La₀.₁₅Ce₀.₈₅CrGe₃ (P6₃/mmc, no. 194)'s room-temperature ML-estimated in-plane lattice constant is 7.88 Å.
CoNiSbGa (Fm-3m, no. 225)'s room-temperature ML-estimated in-plane lattice constant is 7.15 Å.
V₀.₁₂Ir₀.₈₈SO₅ (P4/n, no. 85)'s room-temperature ML-estimated in-plane lattice constant is 10.42 Å.